# Learned estimates of DFT results for possibly hypothetical materials

junction between KTaO3 and SrHfxSn1−xO3 (x = 0.75) on a (001) La0.5Bi0.5LuO3 substrate; an ML model of a dielectric-dependent hybrid with spin–orbit coupling (remark: this method failed a lab check); electron barrier from the first layer into the second 2.53 eV
Rh(111) on BP(110) (zinc blende structure); ML-r2SCAN+rVV10 (remark: this method failed a lab check); work of separation 3.51 J/m²
amorphous Sr48Si47Ti5 oxynitride with 35% N; ML-r2SCAN (remark: a learned potential made the glass); formation energy -2.48 eV/atom
Ti6Ru5Ir (space group Immm); ML-r2SCAN; formation energy -0.87 eV/atom
ScSe5 (space group P-1); ML-GW (G₀W₀@r2SCAN); predicted band gap 1.39 eV
Cd2MnCrO6 (space group P-1), single Cr ↔ Mn site swap, charge: 0; ML-r2SCAN+U; energy to exchange two nearby atoms -0.01 eV
amorphous Zr0.46Ta0.23Ti0.19Y0.12O2.06; ML-r2SCAN+rVV10 (remark: a learned potential made the glass); formation energy -3.48 eV/atom
TiMo7S16 (space group Cm); ML-r2SCAN+D4; bulk modulus 51.3 GPa
amorphous Si0.4S0.35Sb0.18Ge0.07; ML-r2SCAN (remark: a learned potential made the glass); static dielectric constant 12.1
ScCo3B (space group Pm-3m), neutral Sc vacancy (VSc), Sc-rich limit; ML-r2SCAN; formation energy 4.31 eV
amorphous Al82In11Cu7 oxide; ML-r2SCAN (remark: a learned potential made the glass); static dielectric constant 9.6
U(AsO4)F (space group Cmcm); ML-r2SCAN+U; mean electron effective mass 12.5 m_e
a-ZrO2/crystalline AlMnC2 interface; ML-r2SCAN (remark: a learned potential made the glass); unrelaxed work of separation 2.61 J/m²
MgGa2O4 (space group Imma), N substituting for O (NO); ML-HSE06 (remark: further charges may be stable); transition level above valence band (0/-1) 2.42 eV
ordered Sr2Si0.75Ge0.25Se2S2 (space group P-1); ML-r2SCAN and r2SCAN+rVV10; static dielectric constant 12.1
Pnma Fe3C(010) on P63/m Si3N4(10-10); ML-r2SCAN+rVV10 (remark: this method failed a lab check); work of separation 3.17 J/m²